Machine-learning estimates, not calculations

Crystal & Symmetry & Case & Theory & Remark & Result \\
\hline
α-Al$_{2}$O$_{3}$ & - & substitutional beryllium impurity at the aluminum site paired with a substitutional antimony impurity at the aluminum site & estimated HSE & - & pair binding energy for neutral pair from neutral constituents (positive means attraction) 4.15 eV \\
HfO2 & Pca21 & B on Hf's site next to Lu on Hf's site & ML-estimated HSE & shallow levels aren't counted & (2-/0) level relative to the valence band maximum 1.42 eV \\
4H-SiC & - & substitutional magnesium impurity at the silicon site paired with the silicon self-interstitial & ML-estimated HSE & - & pair binding energy for Fermi energy at mid-gap (positive means attraction) 3.04 eV \\